# Approximate values from a learned model for materials that may not exist (not simulated directly)

Task: estimate the ML-r2SCAN meta-GGA result for HfAuGa2 [P4/mmm].
Answer: bulk over shear modulus 2.50

Q: What does ML-r2SCAN meta-GGA give for Cu₃Pd₄Zn₂ [C2/m, #12]?
A: The bulk over shear modulus is 3.20.

Task: estimate the ML-r2SCAN meta-GGA result for Ga₃Sr₂Ti [Pmm2, #25].
Answer: bulk over shear modulus 1.58

Q: What does ML-r2SCAN+rVV10 give for Bi₂O₂SnSr₇ [I4/mmm, #139]?
A: The bulk over shear modulus is 1.46.

Task: estimate the ML-r2SCAN meta-GGA result for YTa3O9 [Pnma].
Answer: bulk over shear modulus 1.77

Q: What does ML-r2SCAN meta-GGA give for C₆CoCs₃N₆ [P2₁/c, #14]?
A: The bulk over shear modulus is 3.08.

Task: estimate the ML-r2SCAN meta-GGA result for MgNi₄O [I4₁/amd, #141].
Answer: bulk over shear modulus 2.67

Task: estimate the ML-r2SCAN meta-GGA result for Ag₃Ta [I4/mmm, #139].
Answer: bulk over shear modulus 2.96

Q: What does ML-r2SCAN meta-GGA give for C₃KO₄ [P2₁/c, #14]?
A: The bulk over shear modulus is 2.17.

Task: estimate the ML-r2SCAN meta-GGA result for Ag₂AsSc₃Te₄ [R3̄m, #166].
Answer: bulk over shear modulus 2.57

Q: What does ML-r2SCAN meta-GGA give for AlMg₂Ni [Fm3̄m, #225]?
A: The bulk over shear modulus is 1.63.

Task: estimate the ML-r2SCAN meta-GGA result for Ag₂₆Cu₂₀Pd₁₅ [Immm, #71].
Answer: bulk over shear modulus 3.37

Q: What does ML-r2SCAN meta-GGA give for Ca₂Ga₃Hf₁₄Mg₂₂Ni₁₄ [P4/mmm, #123]?
A: The bulk over shear modulus is 1.76.

Task: estimate the ML-r2SCAN+rVV10 result for Ag₂CaS₄Sc [Pmn2₁, #31].
Answer: bulk over shear modulus 3.85

Task: estimate the ML-r2SCAN meta-GGA result for Ag₃FeSr₂ [P4/mmm, #123].
Answer: bulk over shear modulus 2.39

Task: estimate the ML-r2SCAN meta-GGA result for As₂Pt [C2/c, #15].
Answer: bulk over shear modulus 1.76

Task: estimate the ML-r2SCAN meta-GGA result for Ba₂GaPd₄Sn [P3̄m1, #164].
Answer: bulk over shear modulus 2.71

Q: What does ML-r2SCAN meta-GGA give for As₃Ca₂InIr₂ [Cm, #8]?
A: The bulk over shear modulus is 2.35.

Task: estimate the ML-r2SCAN meta-GGA result for Fe₈MnSi₄Ti₃ [Pm3̄m, #221].
Answer: bulk over shear modulus 1.56

Q: What does ML-r2SCAN meta-GGA give for NiSr2Si3 [Fddd]?
A: The bulk over shear modulus is 1.48.

Q: What does ML-r2SCAN+U give for BaBi4Ti4O15 [Cmc21]?
A: The bulk over shear modulus is 1.48.

Task: estimate the ML-r2SCAN meta-GGA result for Hf₃Sn₅ [Pbam, #55].
Answer: bulk over shear modulus 2.14

Q: What does ML-r2SCAN meta-GGA give for MgO₁₆Si₇Sr [R3̄, #148]?
A: The bulk over shear modulus is 1.60.

Q: What does ML-r2SCAN meta-GGA give for C₄Th₅ [R3̄m, #166]?
A: The bulk over shear modulus is 2.15.